Estimates for ideal, clean interfaces

ML-predicted r2SCAN+rVV10 run on R-3m Pt3Te4(0001) on R-3 MgPSe3(0001) (remark: this method failed a lab check: work of separation) finished: work of separation = 0.26 J/m²
ML-predicted r2SCAN+rVV10 run on Nb(110) coating on N-terminated Ta₂N(11−21) (ε-Fe2N structure) (remark: this method has passed no lab check, and failed one on pairs that react) finished: work of separation = 3.83 J/m²
ML-predicted r2SCAN+rVV10 run on RbDyO₂(0001)/La₂O₂S(0001) finished: work of separation = 0.24 J/m²
ML-predicted r2SCAN+rVV10 run on Mo(110) coating on BaF₂(111) (fluorite structure) (remark: this method failed a lab check: a work of adhesion's change between two substrates) finished: work of separation = 0.67 J/m²